PdTe₂/ZnS(110) interface by ML-DFT (r2SCAN) => interface energy 0.8 J/m²
ScGe on AlAs(001) by ML-DFT (r2SCAN) => interface energy 0.0 J/m²
ScCo/ZnS(110) interface by ML-DFT (r2SCAN) => interface energy -0.6 J/m²
PdGe/Cd₂SeTe(110) interface by ML-DFT (r2SCAN) => interface energy 0.8 J/m²
ZrRu₂/diamond(111) interface by ML-DFT (r2SCAN) => interface energy 3.0 J/m²
Sn/InAlP₂(001) interface by ML-DFT (r2SCAN) => interface energy 0.4 J/m²
Pd/Si(001) interface, with interfacial Pd by ML-DFT (r2SCAN) => interface energy -3.5 J/m²
Co on CdSe(000-1) by ML-DFT (r2SCAN) => interface energy 1.8 J/m²